compound; symmetry; system; theory; remark; result
TiY4SiO10; P-1; -; ML-r2SCAN+U; -; mean electron effective mass 9.6 electron masses
a-SiO2/TlO_x/a-HfO2; -; -; ML-DFT-r2SCAN; "a learned potential made the glass; this method failed a lab check; the HfO2 is largely crystalline"; threshold shift -1.157 V
Al2Zn3Se6; R3; -; ML-DFT-HSE06; -; predicted band gap 2.85 eV
CoTl2Ba2O2Se2; I4/mmm; -; ML-r2SCAN and PBEsol+U; -; electronic permittivity 8.5
NpBr4; I41/amd; -; ML-r2SCAN+rVV10; without LO-TO splitting; highest zone-center phonon frequency 199 cm⁻¹
monolayer ZrS3 on VSe2; -; -; ML-r2SCAN+rVV10; -; unrelaxed work of separation 0.29 J/m²
amorphous Te43La33Sc12Zr12 oxide; -; -; ML-r2SCAN+rVV10; a learned potential made the glass; Young's modulus 61 GPa
In0.25Ga0.75As0.25Sb0.75/In0.125Al0.875As0.5Sb0.5, pseudomorphic on In0.5Al0.5Sb(001); -; -; ML-HSE06 + spin-orbit coupling; this method failed a lab check; hole barrier from the first layer into the second 0.41 eV
PrKTe2; Fd-3m; -; ML-r2SCAN+rVV10; without LO-TO splitting; highest zone-center phonon frequency 147 cm⁻¹
Mo2AlAgO8; C2/c; -; ML-r2SCANh; without LO-TO splitting; highest zone-center phonon frequency 1006 cm⁻¹
V3OF11; P-1; -; ML-r2SCAN+U, with HSE06's ε∞; -; static dielectric constant 6.49
Zn3Mo2O9(001) [P21/m] with a CuAl2(110) [I4/mcm] overlayer; -; -; ML-r2SCAN+rVV10 with HSE06 band edges; this method failed a lab check; electron barrier 0.88 eV
MnBaSi2Ge5; Cm; -; ML-DFT-r2SCAN; -; shear modulus 39.9 GPa
S16H23N3O6; P63; -; ML-r2SCAN+rVV10; -; mean electron effective mass 6.8 electron masses
Cu2TiPtN; P4/mmm; -; ML-DFT-r2SCAN; -; plasma frequency 4.03 eV
VYO4; Cmcm; F-for-O substitution; ML-r2SCAN with HSE06 band edges; further charges may be stable; transition level above valence band (+1/0) 3.41 eV